Surrogate-model predictions (not simulated directly)

ML-r2SCAN run on BiDy3O6 (111) [Ia-3, #206] (remark: 4f levels left out) finished: ionization potential = 4.9 eV